# ML estimates for possibly hypothetical materials (not calculations)

ML-r2SCAN+rVV10 gives RaNaSb (space group #76) a mh* of 0.82 m_e. ML-r2SCAN+rVV10 with HSE06 band edges predicts that the monoclinic Bi₂Se₃O₁₀(100)/rhombohedral RbPrSe₂(101̄4) heterojunction (remark: 4f levels left out) has a valence-band edge of Bi₂Se₃O₁₀ above that of RbPrSe₂ of -2.61 eV. ML-HSE06 with spin–orbit coupling gives Hg₀.₅Cd₀.₅S₀.₆₂₅Se₀.₃₇₅/ZnS₀.₃₁₂₅Te₀.₆₈₇₅ (substrate: ZnS₀.₂₅Te₀.₇₅(001)) (remark: this method failed a lab check) a conduction-band edge of ZnS₀.₃₁₂₅Te₀.₆₈₇₅ above that of Hg₀.₅Cd₀.₅S₀.₆₂₅Se₀.₃₇₅ of 1.49 eV. ML-r²SCAN predicts that W₂Pt₃Ni₁₂Li (space group #129) has a predicted electronic band gap of 0.00 eV. ML-r2SCAN+U predicts that K₂SbCr₄O₁₄·2H₂O (space group #2) has an E_form of -1.65 eV atom⁻¹. ML-r2SCAN+D3 gives amorphous Sb12As10Se78 (remark: a learned potential made the glass) a predicted Eg excluding tail states of 1.30 eV. ML-HSE predicts that CuC2O2N2H10Cl2 (space group P-1) has a predicted electronic band gap of 3.44 eV. ML-HSE06 with spin–orbit coupling predicts that Si₀.₅Ge₀.₅/Si₀.₇₅Ge₀.₂₁₈₇₅Sn₀.₀₃₁₂₅ (substrate: GaAs(001)) (remark: this method failed a lab check) has a conduction-band edge of Si₀.₇₅Ge₀.₂₁₈₇₅Sn₀.₀₃₁₂₅ above that of Si₀.₅Ge₀.₅ of -0.18 eV. ML-r2SCAN+rVV10 predicts that HgAg₂K₂Cl₆ (space group #12) has an elastic shear modulus of 8.2 GPa. ML-r2SCAN with HSE06 band edges predicts that a ScIr₂/CdSe(0001) Schottky contact (remark: this method failed a lab check) has an Ec − EF at the interface of -0.54 eV. ML-r2SCAN+rVV10 gives Al₂O₃/La₂O₃-doped HfO₂ glass (6.5 mol% Al₂O₃ and 2.2 mol% La₂O₃) (remark: a learned potential made the glass) a Young's modulus E of 147 GPa. ML-HSE predicts that GaCoF₆ (space group #2) has a predicted electronic band gap of 4.01 eV.